Surrogate-model predictions

estimated r²SCAN+rVV10 predicts that LuPd (100) (Pm-3m) on MgWO4 (010) (P2/c) (remark: this method failed a lab check: work of separation) has a separation work of 2.42 J m⁻².
estimated r²SCAN+rVV10 predicts that Fd-3m LuRh2(110) on Pnma Sr3SiO(100) (remark: this method failed a lab check: work of separation) has a separation work of 2.31 J m⁻².
estimated r²SCAN+rVV10 gives YCu5 (10-10) (P6/mmm) on LaCu2 (10-11) (P6/mmm) a separation work of 2.39 J m⁻².
estimated r²SCAN+rVV10 gives PtGe2 (110) (Pnnm) on TiAl3 (001) (I4/mmm) a separation work of 2.62 J m⁻².